crystal  symmetry  case  method  remark  result
LiRa₃TaO₆  R3̄c  calculated at 300 K  ML-r2SCAN  -  isotopically pure lattice thermal conductivity 1.5 W/(m K)
interface of β-Ga₁.₅Al₀.₅O₃ with β-AlInO₃, pseudomorphic on β-Al₀.₂₅Ga₁.₇₅O₃(010)  -  -  an ML model of a dielectric-dependent hybrid+SOC  this method failed a lab check  hole barrier from the first layer into the second 0.0 eV